Formula, Space group, Functional, Estimated energy band gap [eV]
CsLa3Al2Se4, No. 4, ML-hybrid DFT (HSE06), 0.00
Sr3GaN3, No. 176, ML-hybrid DFT (HSE06), 1.35
TaTeI2Cl4, P-1, ML-HSEsol, 1.78
Rb7BaNb7Si2W7O47, No. 2, ML-G0W0 with spin-orbit coupling, 4.56
K6HgF8, No. 163, ML-DD-r²SCANH with spin-orbit coupling, 8.37
C2H3KN4O4, No. 14, ML-hybrid DFT (HSE06), 3.73
CaHg3As6O18F2, P-1, ML-hybrid DFT (HSE06), 3.02
K2Li2TiS4, P42/mcm, ML-hybrid DFT (HSE06), 3.33
N6H2O2Br4, P21/c, ML-hybrid DFT (HSE06), 3.32
HfAl3Ni2O10, No. 11, an ML model of an optimally tuned hybrid, 1.97
Li2MgGeSe4, No. 121, ML-G0W0 with spin-orbit coupling, 3.34
AgTi4S8, No. 216, ML-hybrid DFT (HSE06), 0.00